At the ML-r²SCAN+rVV10 level, 1L PtTe2 on a Ti(10-11) electrode shows an unrelaxed separation energy per unit area of 2.88 J/m^2. According to ML-r²SCAN+rVV10, 1L SnSe2 on an Y(10-10) electrode has an unrelaxed separation energy per unit area of 7.53 J/m^2. According to ML-r²SCAN+rVV10, 1L h-BN on a ZrSiS electrode has an unrelaxed separation energy per unit area of 0.28 J/m^2. At the ML-r²SCAN+rVV10 level, 1L phosphorene on an Ir(111) electrode shows an unrelaxed separation energy per unit area of 3.42 J/m^2. According to ML-r²SCAN+rVV10, 1L SnSe on an Os(10-10) electrode has an unrelaxed separation energy per unit area of 3.29 J/m^2. According to ML-r²SCAN+rVV10, monolayer α-In2Se3 (octahedral In down) on As(01-12) has an unrelaxed separation energy per unit area of 0.35 J/m^2. According to ML-r²SCAN+rVV10, monolayer α-In2Se3 (octahedral In down) on TiS2 has an unrelaxed separation energy per unit area of 0.25 J/m^2. According to ML-r²SCAN+rVV10, monolayer PdS2 on Tl(0001) has an unrelaxed separation energy per unit area of 0.52 J/m^2. At the ML-r²SCAN+rVV10 level, monolayer SnS on Nb(110) shows an unrelaxed separation energy per unit area of 4.46 J/m^2. At the ML-r²SCAN+rVV10 level, monolayer SnS2 on Sb(01-12) shows an unrelaxed separation energy per unit area of 0.34 J/m^2. At the ML-r²SCAN+rVV10 level, 1L MoSe2 on a RhTe2 electrode shows an unrelaxed separation energy per unit area of 0.33 J/m^2. According to ML-r²SCAN+rVV10, 1L PtTe2 on a ZrTe2 electrode has an unrelaxed separation energy per unit area of 0.26 J/m^2.